Learned estimates of DFT results for real and hypothetical materials (not simulated directly)

With ML-r²SCAN+U and HSE06, we obtain for SrY4Si2NiO12 (R3) a static εr of 16.6. Calculations on Ca6FeP5 (P63/mcm) with ML-r²SCAN and HSE06 yield a static εr of 17.1. Calculations on Li3Ca2NbN4 (C2/c, No. 15) with ML-r²SCAN yield a static εr of 14.7. Calculations on SrSbO2F (Cmcm, No. 63) with ML-r²SCAN yield a static εr of 10.7. Calculations on Fr2NaAlF6 (R-3m, No. 166) with ML-r²SCAN yield a static εr of 6.9. Calculations on MgZnSe2 (Pmn21) with ML-r²SCAN yield a static εr of 8.0. Calculations on YNiBi (F-43m, No. 216) with ML-r²SCAN yield a static εr of 21.9. With ML-r²SCAN, we obtain for RaNdCu2Se2F2 (P4mm, No. 99) a static εr of 15.2. Calculations on BaSe4O13 (C2/c, No. 15) with ML-r²SCAN yield a static εr of 7.2. With ML-r²SCAN, we obtain for RbBiO3 (Fd-3m, No. 227) a static εr of 14.3. With ML-r²SCAN and r²SCAN+rVV10, we obtain for BaCs2S3 (P-3m1, No. 164) a static εr of 8.4. With ML-r²SCAN+U and HSE06, we obtain for V7WO16 (Cm, No. 8) a static εr of 19.6. Calculations on Zn3Al2N4 (C2/c, No. 15) with ML-r²SCAN yield a static εr of 15.7. With ML-r²SCAN+U and HSE06, we obtain for (VO)2As2O7 (Pbcn, No. 60) a static εr of 9.2. Calculations on CaGaAlSiN4 (P31, No. 144) with ML-r²SCAN yield a static εr of 11.8. Calculations on CaFeF4 (Pm, No. 6) with ML-r²SCAN and HSE06 yield a static εr of 8.5. With ML-r²SCAN, we obtain for Zn3Sb2As4 (I4122, No. 98) a static εr of 30.8. Calculations on ZnB3As3Se (R3m, No. 160) with ML-r²SCAN yield a static εr of 10.5. With ML-r²SCAN, we obtain for ZnNpCuO2S (Cmcm) a static εr of 22.8. With ML-r²SCAN, we obtain for KTeAu2S5 (C2/m, No. 12) a static εr of 14.7. With ML-r²SCAN+rVV10 and HSE06, we obtain for CsAgNpS3 (Cmcm, No. 63) a static εr of 11.0. With ML-r²SCAN+U and HSE06, we obtain for Mg2MnPtO6 (R3, No. 146) a static εr of 13.0. Calculations on Ra2Ti3CoMoWO14 (C2/c, No. 15) with ML-r²SCAN+U and HSE06 yield a static εr of 27.7. Calculations on Ba6LaNdFe4O15 (P2/c, No. 13) with ML-r²SCAN+U and HSE06 yield a static εr of 22.2.